Ru2GaB (Cmcm), (010) slab
functional: ML-r2SCAN meta-GGA
surface energy γ: 1.93 J m-2

Na2HgSnTeS3 (Cm), (110) slab
functional: ML-r2SCAN meta-GGA
surface energy γ: 0.25 J m-2

RbH2PO4 (Fdd2), (100) surface
functional: ML-r2SCAN meta-GGA
surface energy γ: 0.29 J m-2

Cu2ZnSiTe4 (Pc), (110) slab
functional: ML-r2SCAN meta-GGA
surface energy γ: 0.29 J m-2

Sr5C3 (I4/mcm), (102) surface
functional: ML-r2SCAN meta-GGA
surface energy γ: 0.45 J m-2

Ba2As2O7 (barium pyroarsenate) (C2/m), (111) slab
functional: ML-r2SCAN+U
surface energy γ: 0.49 J m-2

Ag2SiAs2 (I-42d), (103) slab
functional: ML-r2SCAN meta-GGA
surface energy γ: 0.58 J m-2

Li2ZrTeO6 (P21/c), (010) surface
functional: ML-r2SCAN meta-GGA
surface energy γ: 1.38 J m-2